Estimated by a model fitted to DFT

Compound & Functional & Remark & Work of interfacial separation [J/m^2] \\
\hline
SrHCl(001) with a ThOS(001) overlayer & estimated r2SCAN+rVV10 & - & 0.94 \\
CuCl(110) with a TiGa$_3$(112) overlayer & estimated r2SCAN+rVV10 & this method failed a lab check: work of separation & 1.07 \\
hexagonal CdSe(10$\bar{1}$0) with a Sr$_4$P$_2$O(001) overlayer & estimated r2SCAN+rVV10 & - & 0.99 \\
C2/m Ni3Sn4(001) on Pnma Sb2Se3(100) & estimated r2SCAN+rVV10 & this method failed a lab check: work of separation & 0.73 \\
Pm-3m ScPd3(111) on P63mc MoN(11-20) & estimated r2SCAN+rVV10 & - & 3.5 \\
IrO$_2$(100) with a Pt$_3$Ge(112) overlayer & estimated r2SCAN+rVV10 & - & 2.33 \\
P-3m1 Ta2C(0001) on P63/mmc Zr(0001) & estimated r2SCAN+rVV10 & - & 4.79 \\
P63/mmc La(0001) on Pm-3m MgAu(110) & estimated r2SCAN+rVV10 & - & 2.01 \\
tetragonal HfO$_2$(101) with a Bi$_2$Ru$_2$O$_7$(111) overlayer & estimated r2SCAN+rVV10 & this method failed a lab check: work of separation & 2.28 \\
Fd-3m LuIr2(100) on P-3m1 BaMg2P2(0001) & estimated r2SCAN+rVV10 & this method failed a lab check: work of separation & 2.27 \\
ZrTe$_2$(0001) with an Au(111) overlayer & estimated r2SCAN+rVV10 & - & 0.78 \\
Fm-3m Au(110) on Pm-3m RuAl(110) & estimated r2SCAN+rVV10 & - & 3.29 \\
AlTi$_4$N$_3$(0001) with a Sc$_2$C(0001) overlayer & estimated r2SCAN+rVV10 & - & 3.15 \\
Fd-3m LiGa(111) on Pm-3m TbHg(100) & estimated r2SCAN+rVV10 & - & 1.79 \\
Lu$_2$Si$_2$O$_7$(010) with a PdGa(100) overlayer & estimated r2SCAN+rVV10 & this method failed a lab check: work of separation & 1 \\
NbO(100) with a Ho(0001) overlayer & estimated r2SCAN+rVV10 & - & 3.13 \\